crystal	symmetry	functional	result
InLiSeS	#156	ML-r2SCAN+rVV10	average linear thermal expansivity at T = 300 K 10 10⁻⁶/K
MnYSr2Si3S11	#1	ML-r2SCAN+rVV10, quasi-harmonic to first order	r²SCAN orientation-averaged coefficient of linear thermal expansion at 300 K 11 10⁻⁶/K
Sn3PbS4	R3m	ML-r2SCAN+rVV10, quasi-harmonic to first order	r²SCAN orientation-averaged coefficient of linear thermal expansion at 300 K 14 10⁻⁶/K
Be3Po2S	#156	ML-r2SCAN+rVV10	average linear thermal expansivity at T = 300 K 9 10⁻⁶/K
Al4ZnAs4Se	#160	ML-r2SCAN	average linear thermal expansivity at T = 300 K 5 10⁻⁶/K
Th6Bi23	Amm2	ML-r2SCAN, quasi-harmonic to first order	r²SCAN orientation-averaged coefficient of linear thermal expansion at 300 K 15 10⁻⁶/K
Pd5B6	#65	ML-r2SCAN, quasi-harmonic to first order	r²SCAN orientation-averaged coefficient of linear thermal expansion at 300 K 9 10⁻⁶/K
Al2Ga9In3	#71	ML-r2SCAN, quasi-harmonic to first order	r²SCAN orientation-averaged coefficient of linear thermal expansion at 300 K 23 10⁻⁶/K
ZnFe3	#221	ML-r2SCAN	average linear thermal expansivity at T = 300 K 13 10⁻⁶/K
KAg9Bi7RuF34	R3m	ML-r2SCAN, quasi-harmonic to first order	r²SCAN orientation-averaged coefficient of linear thermal expansion at 300 K 20 10⁻⁶/K
AlY3RbCs9Te11	#2	ML-r2SCAN, quasi-harmonic to first order	r²SCAN orientation-averaged coefficient of linear thermal expansion at 300 K 24 10⁻⁶/K
Tm2Pt2O7	Fd-3m	ML-r2SCAN, quasi-harmonic to first order	r²SCAN orientation-averaged coefficient of linear thermal expansion at 300 K 6 10⁻⁶/K